Machine-learning estimates, not calculations

3C-SiC, migration of the As interstitial, charge state +3 / ML-estimated HSE06 / migration barrier: 3.5 eV